Neural-network predictions for real and hypothetical materials

We ran ML-HSE06 + spin-orbit coupling on the In0.9375Ga0.0625As0.9375Sb0.0625/In0.75Al0.1875Ga0.0625As heterojunction grown on InP(001) (remark: this method failed a lab check) and found that its electron barrier from the first layer into the second is 0.27 eV.
When the InGaAs (68.75% In)/magnesium sulfide heterojunction grown on GaAs(001) is calculated with ML-HSE06 + spin-orbit coupling (remark: this method failed a lab check), the electron barrier from the first layer into the second is 1.12 eV.
When the InGaSb (25% In)/cadmium selenide heterojunction grown on GaSb(110) is calculated with ML-HSE06 + spin-orbit coupling (remark: this method failed a lab check), the electron barrier from the first layer into the second is -0.59 eV.
We ran ML-HSE06 + spin-orbit coupling on GaSb/Al0.8125Ga0.1875As0.125Sb0.875 on AlAs0.5625Sb0.4375(001) (remark: this method failed a lab check) and found that its electron barrier from the first layer into the second is -0.02 eV.
We ran ML-HSE06 + spin-orbit coupling on GaSb/In0.0625Al0.875Ga0.0625As on GaSb(001) (remark: this method failed a lab check) and found that its electron barrier from the first layer into the second is -0.13 eV.
We ran ML-HSE06 + spin-orbit coupling on the GaAsSb (43.75% Sb)/AlGaAs (56.25% Al) heterojunction grown on GaAs(001) (remark: this method failed a lab check) and found that its electron barrier from the first layer into the second is 0.16 eV.
When the In0.6875Ga0.3125As0.5625P0.4375/InAlP (62.5% In) heterojunction grown on In0.3125Al0.6875P(110) is calculated with ML-HSE06 + spin-orbit coupling (remark: this method failed a lab check), the electron barrier from the first layer into the second is 0.33 eV.
We ran ML-HSE06 + spin-orbit coupling on the AlAsSb (25% Sb)/In0.1875Al0.6875Ga0.125As0.5625Sb0.4375 heterojunction grown on InAs(001) (remark: this method failed a lab check) and found that its electron barrier from the first layer into the second is 0.23 eV.
We ran ML-HSE06 + spin-orbit coupling on In0.375Ga0.625As/In0.1875Al0.8125As0.5625P0.4375 on GaAs(001) (remark: this method failed a lab check) and found that its electron barrier from the first layer into the second is 0.41 eV.
When the InGaAs (12.5% In)/AlGaAs (68.75% Al) heterojunction grown on In0.375Ga0.625As(001) is calculated with ML-HSE06 + spin-orbit coupling (remark: this method failed a lab check), the electron barrier from the first layer into the second is 0.55 eV.
When Al0.8125Ga0.1875Sb/Al0.4375Ga0.5625Sb on In0.0625Ga0.9375Sb(001) is calculated with ML-HSE06 + spin-orbit coupling (remark: this method failed a lab check), the electron barrier from the first layer into the second is -0.12 eV.
When the aluminum arsenide/In0.5Al0.0625Ga0.4375P heterojunction grown on AlAs(001) is calculated with ML-HSE06 + spin-orbit coupling (remark: this method failed a lab check), the electron barrier from the first layer into the second is 0.07 eV.